- AgAs(PSe3)2: ML-estimated highest phonon frequency ~ 460 cm⁻¹
BCl₀.₇₅F₂.₂₅ is characterized by a room-temperature ML-estimated highest Raman-active frequency of 1327 cm-1.
In addition, the ML-estimated highest phonon frequency of K₀.₉₉Ca₀.₀₂FeMn₀.₀₁Zn₀.₀₁S₁.₉₈ is 411 cm-1.
IIRC the ML-estimated highest optical phonon frequency of EuHo₂S₄ is around 298 cm⁻¹.
The ML-estimated highest optical phonon frequency of CuSi₂N₃ is 964 cm^-1 (room temperature).
Here, Ca2ZnWO6 has an ML-estimated highest phonon frequency of 832 cm-1.